Machine-learning estimates, not calculations

zinc-blende Si0.5Ge0.5, Nb_{Si}-In_{Si} pair, ordered alloy by surrogate HSE06 -> binding energy (positive if they attract) (In_Si(-1) + Nb_Si(0) → In_Si–Nb_Si(-1)) 0.06 eV
m-HfO2, N_{O}-N_{O} pair by estimated HSE06 -> binding energy (positive if they attract) (N_O(+2) + N_O(+2) → N_O–N_O(+4)) 2.91 eV